Formula, Space group, Case, Functional, Remark, Result
Fe2MnAl, F-43m, "neutral Mn vacancy, Mn-rich", ML-r2SCAN, -, formation energy 1.16 eV
IrTiP, "C2/c, no. 15", (101) surface, ML-r2SCAN, -, adsorption energy of H by r2SCAN -0.80 eV
"P-4m2 Si3Ge(210) [diamond structure (310)] on P42/mnm SnO2(100), fit 3", -, -, ML-r2SCAN+rVV10 with HSE06 band edges, -, valence offset (film less substrate) 3.28 eV
Sn2ZrLu4O12, "Pmmn, no. 59", -, ML-r2SCAN, -, mean lattice thermal conductivity with one isotope of each element at 300 K by the Boltzmann equation in r2SCAN 11.1 W/(m K)
Al2SrO4, "Fd-3m, no. 227", -, ML-r2SCAN+rVV10, -, mean lattice thermal conductivity with one isotope of each element at 300 K by the Boltzmann equation in r2SCAN 4.3 W/(m K)
ThSr2O4, "Pbca, no. 61", -, ML-HSE06, -, shear modulus 44.9 GPa
Cd8AuMg2, "P4/mmm, no. 123", (104) surface, ML-r2SCAN, -, work function 4.03 eV
TiZr4Sr3Se13, "P2/m, no. 10", (001) surface, ML-r2SCAN, -, surface energy 0.28 J/m2
CuAu3Ga3AlTe8, P2, -, ML-r2SCAN+rVV10, -, shear modulus 18.7 GPa
MgCrS2, R3m, -, ML-r2SCAN+rVV10, without LO-TO splitting, highest zone-center phonon 351 cm-1
YLaGe2O7, "P21/c, no. 14", -, ML-r2SCAN, -, bulk modulus 106 GPa
Y4Ta5Be5P4, I4/m, (110) surface, ML-r2SCAN, -, surface energy 1.77 J/m2
Ru3InAg2, "R-3m, no. 166", -, ML-r2SCAN, -, formation energy 0.19 eV/atom
FeCr2Te4, Fd-3m, "Fe and Cr on each other's sites, charge: 0", ML-r2SCAN+rVV10, -, energy to exchange two nearby atoms 0.87 eV
"a-SiO2/a-HfO2 interface with Al–V oxide interlayer (cation ratio 50:50, total cation dose 10.9×10¹⁴ cm⁻²)", -, -, ML-r2SCAN, a learned potential made the glass; this method failed a lab check; the HfO2 is largely crystalline, threshold shift 0.029 V
LaZn5 contact on Si(110), -, -, ML-r2SCAN, -, interface energy 0.72 J/m²